crystal & space group & case & method & remark & result \\
\hline
SrLa₂O₄ & No. 62 & (100) surface, from the bulk band edges & ML-HSE06 & - & E_vac − E_VBM 4.65 eV \\
largely disordered OsZr on amorphous ZrO2 & - & - & ML-r2SCAN & a learned potential made the glass & work of separation with slabs frozen at the interface geometry 4.47 J/m² \\